## a-Ge28.7Sn4.7O66.7
ML-r2SCAN+rVV10 results
remark: a learned potential made the glass
Young's modulus: 49.0 GPa

## Si1−xGex (x = 0.84375)/Si1−xGex (x = 0.40625) interface grown on Si(001)
ML-HSE06 with spin–orbit coupling results
remark: this method failed a lab check
electron barrier from the first layer into the second: -0.18 eV